Machine-learning estimates, not calculations

Fm-3m Pt(110) on P-6m2 MoP(0001) by surrogate r2SCAN+rVV10 => separation work 5.31 J/m^2
α-V3S(101)/tetragonal FePt(101) stack by surrogate r2SCAN+rVV10 => separation work 3.67 J/m^2